Estimates from a network trained on simulations for real and hypothetical materials.

R-3m KDyS2(0001)/Cmcm SnSe(010)
functional: ML-r²SCAN+rVV10 with HSE06 band edges
remark: 4f levels left out
valence offset (film less substrate): 0.2 eV

Pbcn MgTe2O5(001)/Pnma SrCaSi(100)
functional: ML-r²SCAN+rVV10 with HSE06 band edges
valence offset (film less substrate): -1.7 eV

Pm-3m KHgF3(100)/Pm-3m BaSnO3(110), coincidence cell 2
functional: ML-r²SCAN+rVV10 with HSE06 band edges
valence offset (film less substrate): -0.2 eV

C2/m MgV2O6(001)/Fd-3m Si(100), coincidence cell 2
functional: ML-r²SCAN+rVV10 with HSE06 band edges
valence offset (film less substrate): -2.9 eV

Fm-3m MgO(100)/R-3m Bi2Se3(0001)
functional: ML-r²SCAN+rVV10 with HSE06 band edges
valence offset (film less substrate): -0.6 eV

C2/c Y2MoO6(100)/Cm InGa3N4(010) [wurtzite (11-20)]
functional: ML-r²SCAN+rVV10 with HSE06 band edges
valence offset (film less substrate): -1.1 eV

Pm-3m CsCl(110)/Fm-3m PbS(100)
functional: ML-r²SCAN+rVV10 with HSE06 band edges
valence offset (film less substrate): -3.0 eV

R-3m KBiS2(10-14) on P63/mmc MoTe2(0001)
functional: ML-r²SCAN+rVV10 with HSE06 band edges
valence offset (film less substrate): -0.2 eV

Fm-3m MgS(100)/R-3 MgTiO3(01-12)
functional: ML-r²SCAN+rVV10 with HSE06 band edges
valence offset (film less substrate): 2.0 eV

I41/amd ZrSiO4(110)/Ia-3 Gd2O3(110)
functional: ML-r²SCAN+rVV10 with HSE06 band edges
remark: 4f levels left out
valence offset (film less substrate): -1.0 eV

C2/m AlWO4(20-1)/F-43m SiGe(110)
functional: ML-r²SCAN+rVV10 with HSE06 band edges
valence offset (film less substrate): -1.6 eV

Fm-3m PbTe(100) on I41/amd BaCu2O2(001)
functional: ML-r²SCAN+rVV10 with HSE06 band edges
valence offset (film less substrate): 0.6 eV

I222 Ag2BaSnSe4(010) on I-43m Ca4Al6O13(100)
functional: ML-r²SCAN+rVV10 with HSE06 band edges
valence offset (film less substrate): 2.7 eV

P21/m V2O5(001) on Pm-3m CsBr(110)
functional: ML-r²SCAN+rVV10 with HSE06 band edges
valence offset (film less substrate): -2.1 eV

Pnma LaYO3(100)/I-42m Ag2ZnSnS4(110)
functional: ML-r²SCAN+rVV10 with HSE06 band edges
valence offset (film less substrate): -1.4 eV

R-3m Sb2Te3(0001)/F-43m ZnSe(110)
functional: ML-r²SCAN+rVV10 with HSE06 band edges
valence offset (film less substrate): 1.2 eV